Surrogate-model predictions

## LiCoO2 (0001)/CdAs2 (110)
surrogate r²SCAN+rVV10 results
work of interfacial separation: 1.1 J/m²

## Cu3Sn (100)/Mg (0001)
surrogate r²SCAN+rVV10 results
work of interfacial separation: 1.7 J/m²

## P6/mmm SrAg5(0001) on Cmc21 Ge2ON2(110)
surrogate r²SCAN+rVV10 results
remark: this method failed a lab check: work of separation
work of interfacial separation: 2.4 J/m²

## Cu2SnTe3 (121)/ZnPtF6 (01-12)
surrogate r²SCAN+rVV10 results
remark: this method failed a lab check: work of separation
work of interfacial separation: 0.6 J/m²

## La(001) on Mg-ended MgB2(0001) (aluminium diboride structure)
surrogate r²SCAN+rVV10 results
remark: this method has passed no lab check, and failed one on pairs that react
work of separation (WoS): 1.6 J/m²

## Pm-3m LuMg(111) on P42/mnm IrO2(110)
surrogate r²SCAN+rVV10 results
work of interfacial separation: 5.5 J/m²

## Pd4Se (001)/LaN (100)
surrogate r²SCAN+rVV10 results
remark: this method failed a lab check: work of separation
work of interfacial separation: 2.9 J/m²

## NbGa3 (112)/CsCl (100)
surrogate r²SCAN+rVV10 results
remark: this method failed a lab check: work of separation
work of interfacial separation: 0.5 J/m²

## NiSi2 (110)/YPd3 (100)
surrogate r²SCAN+rVV10 results
work of interfacial separation: 3.3 J/m²

## MoGe2 (101)/SrZn2P2 (0001)
surrogate r²SCAN+rVV10 results
remark: this method failed a lab check: work of separation
work of interfacial separation: 1.5 J/m²

## Ac2O3 (0001)/NaAlF4 (010)
surrogate r²SCAN+rVV10 results
work of interfacial separation: 0.8 J/m²

## Fd-3m MgCu2(110) on R-3m NaHF2(01-12)
surrogate r²SCAN+rVV10 results
remark: this method failed a lab check: work of separation
work of interfacial separation: 0.6 J/m²